Approximate values from a learned model for known or invented materials (not simulated directly).

ML-r²SCAN predicts that monoclinic intermetallic Y2PaTc2 in C2/c has an E_form of -0.17 eV per atom.
ML-r2SCAN+rVV10 gives a (01-11)-oriented surface of trigonal PtAuS2 (platinum gold sulfide) in P-3m1 a surface energy of 0.66 J/m2.
ML-r2SCAN+rVV10 with HSE06 band edges gives the Au(111) [Fm-3m]/ZnP2(001) [P43212] contact (remark: this method failed a lab check) an electron Schottky barrier of 1.10 eV.
ML-r2SCAN with HSE06's shift gives amorphous hafnium silicon lutetium oxide (Si/(Hf+Si+Lu) = 0.46, Lu/(Hf+Si+Lu) = 0.08) (remark: a learned potential made the glass; this method failed a lab check) a predicted Tauc gap of 5.96 eV.